Predictions of a model fitted to DFT for possibly hypothetical materials (not first-principles results):

ML-r²SCAN+rVV10 run on AlP(110) on a ZnTe(110) substrate (remark: this method failed a lab check) finished: ideal work of separation = 0.66 J/m^2
ML-r²SCAN run on amorphous silicon strontium scandium oxynitride (Si0.69Sr0.24Sc0.07O0.917N0.539) (remark: a learned potential made the glass) finished: form. energy = -2.35 eV per atom
ML-r²SCAN+rVV10 run on Ta-terminated Ta2B(001) (CuAl2 structure)/Ti(0001) interface (remark: this method failed a lab check) finished: ideal work of separation = 4.61 J/m^2
ML-r²SCAN run on Ba3BP3O12 (No. 73) finished: shear modulus μ = 27.5 GPa